Machine-learning estimates for real and hypothetical materials (not simulated directly)

Q: What does ML-r2SCAN+rVV10 with HSE06 band edges give for a Pm3̄m TbHg (110)/P4/nmm WO₃ (001) Schottky contact (remark: this method failed a lab check; 4f levels left out)?
A: The E_c − E_F at the interface is -0.98 eV.

Task: estimate the ML-r2SCAN+rVV10 with HSE06 band edges result for a Fm3̄m Au (111)/I4₁/a BaWO₄ (112) Schottky contact, coincidence cell 3 (remark: this method failed a lab check).
Answer: E_c − E_F at the interface 2.87 eV

Q: What does ML-r2SCAN+rVV10 with HSE06 band edges give for an Im3̄m Nb (110)/R3̄m CaGa₂As₂ (112̄0) Schottky contact (remark: this method failed a lab check)?
A: The E_c − E_F at the interface is 0.64 eV.

Task: estimate the ML-r2SCAN+rVV10 with HSE06 band edges result for R-3m PdCoO2(01-15) on Pm-3m SrTiO3(100) (remark: this method failed a lab check).
Answer: E_c − E_F at the interface 0.81 eV